Surrogate-model predictions

| formula | method | remark | result |
|---|---|---|---|
| orthorhombic Ca₃VN₃(001) on orthorhombic SrCaSn(001) | ML-predicted r²SCAN+rVV10 | - | work of interfacial separation 1.1 J/m2 |
| orthorhombic Fe₃Al₂Si₄(010) on orthorhombic PtGe₂(110) | ML-predicted r²SCAN+rVV10 | - | work of interfacial separation 2.5 J/m2 |
| orthorhombic ScSi(111) on orthorhombic PdSi(101) | ML-predicted r²SCAN+rVV10 | - | work of interfacial separation 2.3 J/m2 |
| L12 HfIr₃(111) on L12 NbIr₃(110) | ML-predicted r²SCAN+rVV10 | - | work of interfacial separation 5.1 J/m2 |
| I4/mcm CuAl2(110) on Pnma ThS2(001) | ML-predicted r²SCAN+rVV10 | this method failed a lab check: work of separation | work of interfacial separation 1.2 J/m2 |
| α-Th(110) on tetragonal CuAl₂(211) | ML-predicted r²SCAN+rVV10 | - | work of interfacial separation 2.6 J/m2 |
| P63/mmc Be(0001) on Pm-3m TlBr(110) | ML-predicted r²SCAN+rVV10 | this method failed a lab check: work of separation | work of interfacial separation 0.4 J/m2 |
| Ti(0001) deposited on TiC(001) | ML-predicted r²SCAN+rVV10 | this method has passed no lab check, and failed one on pairs that react | work of separation (WoS) 3.9 J/m2 |
| cubic ZnSe(110) on hexagonal WS₂(0001) | ML-predicted r²SCAN+rVV10 | - | work of interfacial separation 0.2 J/m2 |
| TaN(112̄0) [P6̄m2] on cubic Ni₃Ge(111) | ML-predicted r²SCAN+rVV10 | - | work of interfacial separation 3.8 J/m2 |
| α-V₃S(100) on rhombohedral KErTe₂(101̄4) | ML-predicted r²SCAN+rVV10 | this method failed a lab check: work of separation | work of interfacial separation 1.7 J/m2 |
| face-centered cubic Ag(100) on orthorhombic Ru₅Si₃(010) | ML-predicted r²SCAN+rVV10 | - | work of interfacial separation 2.5 J/m2 |
| Fm-3m SnTe(100) on Pnma Ca2Sn(100) | ML-predicted r²SCAN+rVV10 | - | work of interfacial separation 1.1 J/m2 |
| hexagonal Ru(0001) on hexagonal Nb₂GaC(101̄0) | ML-predicted r²SCAN+rVV10 | - | work of interfacial separation 2.9 J/m2 |
| trigonal Ta₂C(0001) on hexagonal Co(0001) | ML-predicted r²SCAN+rVV10 | - | work of interfacial separation 5.3 J/m2 |
| monoclinic Pd₇Se₂(001) on WC-type ZrTe(101̄0) | ML-predicted r²SCAN+rVV10 | - | work of interfacial separation 1.4 J/m2 |
| R-3m Ba2NF(10-14) on I-42d CuGaSe2(110) | ML-predicted r²SCAN+rVV10 | - | work of interfacial separation 0.8 J/m2 |
| tetragonal V₈N(100) on cubic La(110) | ML-predicted r²SCAN+rVV10 | - | work of interfacial separation 2.9 J/m2 |
| Nb(110) deposited on ThO₂(111) | ML-predicted r²SCAN+rVV10 | this method failed a lab check: a work of adhesion's change between two substrates | work of separation (WoS) 1.5 J/m2 |
| L21 Co₂FeSi(100) on bcc Li(100) | ML-predicted r²SCAN+rVV10 | - | work of interfacial separation 2.5 J/m2 |
| Ti(0001) deposited on NaTaO₃(120) | ML-predicted r²SCAN+rVV10 | this method failed a lab check: a work of adhesion's change between two substrates | work of separation (WoS) 2.3 J/m2 |
| TiN(001) deposited on AlN(112̄0) | ML-predicted r²SCAN+rVV10 | this method failed its lab check | work of separation (WoS) 1.4 J/m2 |
| orthorhombic PtGe₂(010) on anti-ThCr2Si2-type Gd₂BiO₂(103) | ML-predicted r²SCAN+rVV10 | - | work of interfacial separation 1.2 J/m2 |
| orthorhombic LaGaO₃(001) on cubic Li₂Te(110) | ML-predicted r²SCAN+rVV10 | - | work of interfacial separation 1.1 J/m2 |